README: all listed values are machine-learned estimates of what the stated method would give and should not be cited as calculations or measurements. Some random noise has been added.

Using surrogate r2SCAN, we find that the interfacial work of separation for Bi(0001) on NiGe(011) (MnP structure) with an amount of S equivalent to 1.50 ML where the two meet (remark: not checked against measurements) is 0.3 J/m².
The surrogate HSE06 result for the pairing energy (isolated neutral defects minus neutral pair, positive if bound) of the 1NN complex of a single W atom replacing Si with the Hf_i defect in SiGe, ordered as zinc blende (the real alloy is random) is 2.09 eV.
In surrogate r2SCAN, the dopant segregation energy (best interface site relative to the semiconductor interior, negative if the interface is preferred) associated with one Mo atom in an interstitial position at the interface of Si(001) with an overlayer of YCu5 (remark: an idealized interface) is about -2.7 eV.
The neutral-pair binding energy for a pair of adjacent defects in SiGe (F-43m) comprising an interstitial Zn atom and Fe substituting for Si, according to surrogate HSE06, is 1.9 eV.
For a system consisting of an interstitial Mn atom at the Ge(001) face beneath a layer of amorphous Al2Si2O7 (remark: an idealized interface; a learned potential made the glass), the surrogate r2SCAN segregation energy (energy change on moving the dopant from inside the semiconductor to its most stable interface site) is about -2.3 eV.
With exchange and correlation described by surrogate r2SCAN, the segregation energy (best interface site versus semiconductor bulk, negative values favour pile-up) for Bi on a host lattice site at an interface site in the GdSi/SiGe(001) stack (remark: an idealized interface) is about -2.72 eV.
The binding energy (drop in energy from two distant neutral defects to one neutral pair) that surrogate HSE06 assigns to a vacancy left by a missing Cu atom in cuprite Cu2O after capturing the Na_i defect is 3.2 eV.
For reference, the surrogate HSE06 pairwise binding energy for a substitutional Re atom with a vacancy as its nearest neighbour in germanium (remark: all defects neutral) is about 1.79 eV.
Density functional theory with surrogate r2SCAN puts the segregation energy per dopant atom for one Bi atom in place of a host Si atom at the junction of NiGe (MnP type) and SiGe(110) (remark: an idealized interface) at about -1.91 eV.
Surrogate HSE06 defect binding energy (pair and separate parts all uncharged, positive means bound) for the 1NN complex of interstitial S with a single Nb interstitial in cuprite Cu2O: about 2.75 eV.
